# Surrogate-model predictions for real and hypothetical materials (not calculations)

According to ML-r2SCAN+rVV10, the (001) surface of Ni8SnGa18S36 in C2/m has a surface energy of 0.17 J/m2. At the ML-r2SCAN+rVV10 level, glassy Ge0.08Te0.85Se0.07 (remark: a learned potential made the glass) shows a density ρ of 5.55 g/cc.